Estimates for ideal, clean interfaces

Within ML-estimated r2SCAN+rVV10, Pm-3m ThTe(110) on P63/m Nb3S4(10-10) is found to have a work of separation of 1.66 J/m².
Within ML-estimated r2SCAN+rVV10, MoN (11-20) (P63mc)/Mg2Sn (111) (Fm-3m) (remark: this method failed a lab check: work of separation) is found to have a work of separation of 1.86 J/m².
Within ML-estimated r2SCAN+rVV10, Tb (0001) (P63/mmc)/Rb2O (111) (Fm-3m) (remark: this method failed a lab check: work of separation) is found to have a work of separation of 0.87 J/m².
In (101) (I4/mmm)/PrOCl (001) (P4/nmm) was studied in ML-estimated r2SCAN+rVV10 (remark: this method failed a lab check: work of separation), where its work of separation equals 0.25 J/m².
Within ML-estimated r2SCAN+rVV10, Ti6O (10-10) (P-31c)/Li2ZrF6 (10-10) (P-31m) (remark: this method failed a lab check: work of separation) is found to have a work of separation of 1.25 J/m².
Zr2Si (101) (I4/mcm)/YSi2 (11-20) (P6/mmm) was studied in ML-estimated r2SCAN+rVV10, where its work of separation equals 2.65 J/m².
P-4m2 InGaSb2(100) [zincblende (110)] on P42/mnm TiO2(110) was studied in ML-estimated r2SCAN+rVV10, where its work of separation equals 0.63 J/m².
Within ML-estimated r2SCAN+rVV10, Fm-3m Al(111) on Fm-3m Cs2PtCl6(110) (remark: this method failed a lab check: work of separation) is found to have a work of separation of 0.38 J/m².